RbLi4ScCu2Cl10 in P2_1, No. 4 / ML-HSEsol / electronic permittivity: 2.86
Au2MnGaO4 in P-3m1, No. 164 / ML-HSE06 / energy of formation: -1.24 eV per atom
Fr2Rb4Tm3F15 in P-62c / ML-r2SCAN / hole mass: 28.1 m_e
InTl2GeTe4 in P2/m / ML-r²SCAN+rVV10 / predicted band gap: 0.00 eV
aluminum barium silicon oxide glass (Al0.78Ba0.15Si0.07O1.46) / ML-r²SCAN with HSE06's shift (remark: a learned potential made the glass; this method failed a lab check) / predicted Tauc gap: 5.75 eV
Zr8N8HI8(110) surface in Pmm2, No. 25 / ML-RPBE / adsorption energy of H by RPBE: -0.07 eV
Sr4GeN4 in C2/c, No. 15 / ML-r²SCAN+rVV10 / mean electron mass: 0.31 electron masses
MoCoP in Pnma, No. 62, interstitial cobalt (Co_i) diffusion, path: the easiest / ML-r²SCAN on a learned potential's paths / migration barrier: 1.37 eV